Estimates, from a fitted model

# ML-estimated atomic volume [Å³]; ML-estimated maximum zone-centre phonon frequency [cm⁻¹]; ML-estimated Vickers hardness [GPa]; ML-estimated total thermal conductivity [W/m·K]
POF₅ is 13.68 1300 1.79 1.6
Sr₂VPtC₂ (P4₂/mnm) is 19.03 990 4.99 3.2
AlTl₃Br₅ (I4/mcm) is 33.6 290 0.471 0.30
Sc₀.₂₅Ga₀.₇₅F₃ (Pm3̄m) is 13.16 670 4.19 4.9
BaMo₄ is 20.4 280 4.25 20
CuH₆C₈N₄ is 11.17 3400 2.51 2.9
K₄Mn₂ReNCl₁₆ is 27.3 590 0.74 0.80
TbZn₄ (P4/mbm) is 18.01 230 3.12 24
ZnSb₄Te₈ is 31.4 170 0.81 0.70
BaYb₄H₆Se₂O₁₆ is 11.49 1900 5.5 2.3
AlNiF₅ (Ama2) is 11.16 700 5.0 4.6
K3CrTi2BrO8 is 17.53 960 3.13 1.5
Rb3TaAs2O9 (Pnma) is 17.35 960 2.97 1.5
Cs₃Na₈H₁₈C₄N₁₅ is 11.94 3600 1.63 1.3
Cu₀.₂Ag₁.₈Se is 20.1 220 0.500 0.26
Cl₂FeC is 20.1 1000 1.91 2.6